Estimated by a model fitted to DFT

* monoclinic HfO₂ (No. 14), Li-on-Hf substitution adjacent to the Na interstitial: ML-estimated HSE06 hybrid DFT complex binding energy (isolated defects minus complex) for E_F at the CBM 1.63 eV
* 4H-SiC (P63mc), Bi on C's site next to interstitial Be: surrogate HSE06 hybrid DFT complex binding energy (isolated defects minus complex) for (Bi_C-Beᵢ)′ from Bi_C′ + Beᵢ× 0.67 eV